Estimated by a model fitted to DFT

4H-SiC, Cl_i interstitial beside titanium replacing a silicon atom by ML-predicted HSE06 (remark: shallow levels aren't counted) -> E(0/-1) − E_VBM 2.5 eV
monoclinic HfO2, nearest-neighbour configuration of the N interstitial and interstitial F by surrogate HSE06 (remark: shallow levels aren't counted) -> ε(0/-2) referenced to the valence band edge 2.96 eV
wurtzite AlN, Be at an Al site paired with a Fe interstitial by ML-estimated HSE06 (remark: shallow levels aren't counted) -> ε(+3/+2) − E_V 0.04 eV
α-Al2O3, Sb on Al's site next to Zr on Al's site by ML-HSE06 (remark: shallow levels aren't counted) -> thermodynamic 0/-1 level above the valence band 6.29 eV